Estimates for ideal, clean interfaces

crystal, theory, remark, work of separation [J m⁻²]
C15 MgCu2 (110) with a monoclinic Ta2Se3 (10-1) overlayer, ML-r2SCAN+rVV10, -, 1.21
hexagonal ScTe (10-13) with a cubic CoAl (100) overlayer, ML-r2SCAN+rVV10, -, 3.94
tetragonal RbN3 (001) with a tetragonal CoPt (001) overlayer, ML-r2SCAN+rVV10, this method failed a lab check: work of separation, 1.87
Fm-3m Pt(111) on R-3m Sr2NI(10-14), ML-r2SCAN+rVV10, this method failed a lab check: work of separation, 1.55
rhombohedral Sr2NI (10-14) with a tetragonal BaTe3 (100) overlayer, ML-r2SCAN+rVV10, -, 0.63
orthorhombic W2C (010) with a rhombohedral Ni3C (01-12) overlayer, ML-r2SCAN+rVV10, -, 5.44
tetragonal TaP (001) with a hexagonal Ta5N6 (10-10) overlayer, ML-r2SCAN+rVV10, -, 4.39
monoclinic ZrO2 (111) with a tetragonal AcOCl (001) overlayer, ML-r2SCAN+rVV10, -, 0.54